Estimated by a model fitted to DFT

ML-HSE06 gives the As-on-Ga substitution immediately neighbouring Nb on the Ga sublattice in zinc-blende GaAs a binding energy (positive if they attract) (As_Ga(+1) + Nb_Ga(0) → As_Ga–Nb_Ga(+1)) of 0.27 eV.
surrogate HSE06 gives a single N atom replacing As adjacent to the Al-on-In substitution in In0.5Ga0.5As, with In and Ga in alternate (001) planes (the real alloy is mostly random) a neutral complex dissociation energy of -0.03 eV.
estimated HSE06 predicts that the I_O substitutional defect in the first coordination shell of one Ge atom in place of a host Ga atom in β-Ga2O3 has a binding energy associated with Ge_Ga(+1) + I_O(+1) → Ge_Ga–I_O(+2) of -0.67 eV.
ML-predicted HSE06 predicts that Ta_i, q = +5 in ZrSiO4 (space group I41/amd) (zircon-type) has an activation energy for migration of 1.16 eV.
surrogate HSE06 predicts that Nb on Hf's site next to Nb on Hf's site in monoclinic HfO2 has a binding energy, neutral complex from neutral partners of 0.13 eV.
surrogate HSE06 predicts that the Sb_Si-Li_i complex in Si-I has a binding energy associated with Sb_Si(+1) + Li_i(+1) + 2 e⁻ → Sb_Si–Li_i(0) of -0.1 eV.
surrogate HSE06 gives interstitial cobalt next to interstitial lithium in zinc-blende SiGe (an ordered alloy) a binding energy (positive if they attract) (Co_i(0) + Li_i(+1) → Co_i–Li_i(+1)) of 0.16 eV.
estimated HSE06 predicts that substitutional Pt on the C site paired with one S atom in place of a host C atom at nearest-neighbour distance in C (space group Fd-3m) has a binding energy (positive if they attract) (Pt_C(-2) + S_C(0) → Pt_C–S_C(-2)) of 3.39 eV.
ML-predicted HSE06 predicts that Ni_int in charge state +1 in AlN (space group P63mc) (wurtzite) has a migration energy of 1 eV.
estimated HSE06 predicts that the Zr-on-La substitution paired with the Se-on-O substitution at nearest-neighbour distance in hexagonal La2O3 has a binding energy (positive if they attract) (Se_O(0) + Zr_La(-1) → Se_O–Zr_La(-1)) of 0.86 eV.
estimated HSE06 gives Fe on B's site next to Nb on B's site in BN (space group F-43m) a charge-neutral pair binding energy of 1.61 eV.
estimated HSE06 predicts that a complex of magnesium on the silicon site and tin replacing a carbon atom in 4H-SiC (remark: shallow levels aren't counted) has a (0/-1) level measured from the valence band maximum of 1.78 eV.
estimated HSE06 gives the Be interstitial as a nearest neighbour of one Cu atom in an interstitial position in α-Al2O3 a binding energy associated with Be_i(+2) + Cu_i(+2) → Be_i–Cu_i(+4) of -1.16 eV.
ML-predicted HSE06 gives the C_Zr-W_Zr complex in monoclinic ZrO2 a neutral binding energy of 0.53 eV.
surrogate HSE06 predicts that interstitial Cu next to interstitial Na in α-quartz SiO2 (remark: shallow levels aren't counted) has a transition level above valence band (+3/+2) of 0.91 eV.
surrogate HSE06 gives a single La atom replacing Ga and Ca on the Ga sublattice on neighbouring sites in wurtzite GaN (space group P63mc) (remark: shallow levels aren't counted) a +1/0 thermodynamic level (from VBM) of 0.22 eV.
surrogate HSE06 gives Ge migration by the interstitial mechanism in Sc2O3 (space group Ia-3) (bixbyite, charge +4) a migration enthalpy of 2.13 eV.
ML-predicted r2SCAN gives vacancy-mediated Ga_N (V_N partner) in TiN (rock-salt) a migration energy of 3.65 eV.
ML-predicted HSE06 predicts that Na replacing a Zr atom paired with substitutional Sr on the Hf sublattice in Hf0.5Zr0.5O2 in hafnia's polar orthorhombic form, with Hf and Zr in alternate (001) planes has a fixed-charge binding energy (q = -1) of 1.16 eV.
surrogate HSE06 gives the 1NN complex of a single Zr atom replacing La with the Fe interstitial in rhombohedral LaAlO3 a defect-pair binding energy for Zr_La(+1) + Fe_i(+4) → Zr_La–Fe_i(+5) of 0.12 eV.
surrogate r2SCAN gives the W_Si–V_Si complex in NiSi2 (fluorite-type) a kinetic barrier to long-range diffusion of 2.05 eV.
ML-predicted HSE06 predicts that one Nb atom in place of a host Zn atom paired with the Be_Ga substitutional defect at nearest-neighbour distance in crystalline InGaZnO4, with Ga and Zn ordered in rows has a neutral-state association energy of 2.73 eV.
ML-estimated HSE06 gives a complex of K substituting for Sn and P replacing a Sn atom in rutile SnO2 (space group P42/mnm) a binding energy (positive if they attract) (K_Sn(-1) + P_Sn(+1) → K_Sn–P_Sn(0)) of 1.63 eV.
ML-predicted HSE06 gives Sc on Ga's site next to Si on Ga's site in zinc-blende GaP (space group F-43m) a pair binding energy for a Fermi level at the conduction band's bottom of 0.05 eV.